Within ML-r2SCAN+rVV10 with HSE06 band edges, a S-on-Zn antisite in ordered ZnS0.5Se0.5 [#160] (remark: further charges may be stable) is found to have a (0/-) thermodynamic transition level above the valence band edge of 1.63 eV.
Within ML-r2SCAN+rVV10, FrAuBr2Cl2 [#7] (remark: without LO-TO splitting) is found to have a top zone-centre optical mode of 329 1/cm.
Within ML-r2SCAN meta-GGA, Ir2FeGe [#116] is found to have a free-carrier plasma frequency of 4.00 eV.
VScB2 [#38] was studied in ML-r2SCAN meta-GGA, where its resistivity ρ at 300 K equals 24.7 micro-ohm cm.
Rb2IrOCl5 [#63] was studied in ML-r2SCAN+rVV10 (remark: without LO-TO splitting), where its top zone-centre optical mode equals 853 1/cm.
Within ML-r2SCAN with HSE06 band edges, the β-Ga2O3 (100)/HfAl3 interface (remark: this method failed a lab check) is found to have a barrier height Φ_Bn of 0.00 eV.
FrLuW2O8 [#13] was studied in ML-r2SCAN meta-GGA (remark: without LO-TO splitting), where its top zone-centre optical mode equals 949 1/cm.
Within ML-r2SCAN+rVV10, monolayer HfS2 on Mo(110) is found to have an unrelaxed interfacial cleavage energy of 2.07 J m-2.
Within ML-r2SCAN+rVV10, BaGe2PN5 [#19] is found to have a modulus of rigidity of 76 GPa.
C30H24FeN4O8 [#2] was studied in ML-r2SCAN+rVV10, where its CBM effective mass equals 5.9 m_e.
A (211)-oriented surface of In2Be2ZrO7 [#113] was studied in ML-r2SCAN meta-GGA, where its ionization potential equals 6.49 eV.
Hf3PbO8 [#1] was studied in ML-r2SCAN meta-GGA, where its ε(0) equals 23.8.
the GaAs0.5625P0.4375/AlP interface on GaAs(001) was studied in ML-HSE06 with spin–orbit coupling (remark: this method failed a lab check), where its band offset CBM(second layer) − CBM(first layer) equals -0.58 eV.
Mg3Sc2Mo3W3O24 [#2] was studied in ML-r2SCAN meta-GGA, where its optical dielectric constant calculated with r2SCAN equals 3.64.
Within ML-r2SCAN meta-GGA, Cu3RuO6 [#148] is found to have a free-carrier plasma frequency of 1.04 eV.
A (0001)-oriented surface of InBi7 [#166] was studied in ML-r2SCAN+rVV10, where its E_vac − E_F equals 4.08 eV.
the Bi (0001)–NaTaO3 (001) interface was studied in ML-r2SCAN+rVV10 with HSE06 band edges, where its barrier height Φ_Bn equals 0.42 eV.
A (110)-oriented surface of LaY2GaO6 [#8] was studied in ML-r2SCAN meta-GGA, where its ionization potential equals 5.46 eV.
the CoSi2 (111)/1L MoSi2N4 contact was studied in ML-r2SCAN+rVV10 with HSE06 band edges (remark: this method failed a lab check), where its barrier height Φ_Bn equals 1.29 eV.
Within ML-r2SCAN on a learned potential's paths, Ni migration by the interstitial mechanism in RuNi3 [Pm-3m] (path: the easiest) is found to have a migration energy of 0.29 eV.
Within ML-r2SCAN+U, Ca3Mo2Si4O14 [#15] is found to have a bulk modulus of 114 GPa.
Co3Ru [#225] was studied in ML-r2SCAN meta-GGA, where its formation energy from the elements equals 0.14 eV atom⁻¹.
ErAg3SCl7 [P4/mnc] was studied in ML-r2SCAN+rVV10 (remark: 4f levels left out), where its estimated electronic band gap equals 0.00 eV.
Within ML-r2SCAN meta-GGA, Be5O3Se2 [P4/mbm] is found to have an ε(0) of 8.2.